{"compound": "IrV on amorphous HfO2", "method": "ML-r²SCAN", "remark": "a learned potential made the glass", "unrelaxed work of separation [J/m²]": 3.16}
{"compound": "crystalline Hf3WN4 on a-Al2O3, with 4.5 O/nm² at the interface", "method": "ML-r²SCAN", "remark": "a learned potential made the glass", "unrelaxed work of separation [J/m²]": 4.69}